Estimated by a model fitted to DFT

* baddeleyite-type HfO2, Al replacing Hf complexed with an interstitial N atom: estimated HSE06 (remark: shallow levels aren't counted) transition level above valence band (-2/-4) 4 eV
* 4H-SiC, O replacing C complexed with an interstitial Na atom: estimated HSE06 binding energy (positive if they attract) (Fermi level at mid-gap) -0.3 eV
* gallium nitride GaN, Sn replacing Ga complexed with Ta replacing Ga: ML-HSE06 binding energy (positive if they attract) (Sn_Ga(+1) + Ta_Ga(0) → Sn_Ga–Ta_Ga(+1)) 0.15 eV
* tetragonal SrTiO3, Si replacing Sr complexed with an interstitial Cu atom: estimated HSE06 (remark: shallow levels aren't counted) transition level above valence band (+3/+1) 2.94 eV
* sinoite (Si2N2O), Se replacing N complexed with Ti replacing Si: ML-HSE06 (remark: shallow levels aren't counted) transition level above valence band (0/-1) 4.94 eV
* diamond (C), substitutional Sc complexed with substitutional Sn: ML-predicted HSE06 binding energy (positive if they attract) (Sc_C(0) + Sn_C(0) → Sc_C–Sn_C(0)) 1.64 eV
* wurtzite BeO, Sb hopping between interstitial positions, charge state -1: ML-estimated r2SCAN migration barrier 1.45 eV
* Ge, substitutional P complexed with an interstitial Li atom: estimated HSE06 (remark: shallow levels aren't counted) transition level below conduction band (+2/0) 0.2 eV